ML estimates for known or invented materials (not calculations).

According to ML-r2SCAN meta-GGA, K₂Ca₄TeSi₄O₁₆ (P-1) has a hole effective mass m_h* of 11 m_0.

At the ML-r2SCAN meta-GGA level, InAsO4 (I41/amd) shows a hole effective mass m_h* of 3.2 m_0.

According to ML-r2SCAN meta-GGA, KSr3TcO6 (R-3c) has a hole effective mass m_h* of 6 m_0.

According to ML-r2SCAN+U, RbMnGeF₅ (P-1) has a hole effective mass m_h* of 6 m_0.

At the ML-r2SCAN meta-GGA level, titanium manganese cobalt silicide (TiMnCoSi) (F-43m) shows a hole effective mass m_h* of 0.6 m_0.

According to ML-r2SCAN+rVV10, Sr2(C2FO4)2(C2O4)·2H2O (P21/c) has a hole effective mass m_h* of 12 m_0.

According to ML-r2SCAN+rVV10, ordered Hf₀.₅Zr₀.₅Br₄ (P2) has a hole effective mass m_h* of 3.2 m_0.

According to ML-r2SCAN+U, MoGeAs2O8 (Cmm2) has a hole effective mass m_h* of 2.0 m_0.

At the ML-r2SCAN meta-GGA level, Y3FeGaS7 (P63) shows a hole effective mass m_h* of 5 m_0.

At the ML-r2SCAN+rVV10 level, AgLiN₄H₄ (P-1) shows a hole effective mass m_h* of 2.1 m_0.

According to ML-r2SCAN+U, Ba4SrZr5O15 (P21212) has a hole effective mass m_h* of 3 m_0.

At the ML-r2SCAN+rVV10 level, AcHS (P-6m2) shows a hole effective mass m_h* of 0.9 m_0.

At the ML-r2SCAN+rVV10 level, Hg3W4Mo2Se12 (C2/m) shows a hole effective mass m_h* of 0.9 m_0.

At the ML-r2SCAN+rVV10 level, Na5Ag10Sb3As2S20 (I-42m) shows a hole effective mass m_h* of 1.0 m_0.

At the ML-r2SCAN meta-GGA level, AgFe3O2(AsO4)2 (Cmm2) shows a hole effective mass m_h* of 8 m_0.

According to ML-r2SCAN+rVV10, C₁₂H₁₄Cl₂Te₂ (P-1) has a hole effective mass m_h* of 3 m_0.

According to ML-r2SCAN meta-GGA, FeCuAsO₄ (P-1) has a hole effective mass m_h* of 21 m_0.

According to ML-r2SCAN meta-GGA, Ce₂Se₂Te (C2) has a hole effective mass m_h* of 21 m_0.

According to ML-r2SCAN+U, rubidium scandium fluoride (RbScF₄) (P4/nmm) has a hole effective mass m_h* of 9 m_0.

At the ML-r2SCAN meta-GGA level, yttrium hafnium vanadium oxide (YHf₂VO₈) (I222) shows a hole effective mass m_h* of 2.8 m_0.

According to ML-r2SCAN+rVV10, C6H6SrIVO3 (P-1) has a hole effective mass m_h* of 8 m_0.

According to ML-r2SCAN+rVV10, TlBi₂SbTe₂I₆ (C2) has a hole effective mass m_h* of 0.9 m_0.

At the ML-r2SCAN meta-GGA level, barium bismuth fluoride (BaBiF₇) (P1) shows a hole effective mass m_h* of 14 m_0.

According to ML-r2SCAN+U, La5W4O16 (P1) has a hole effective mass m_h* of 7 m_0.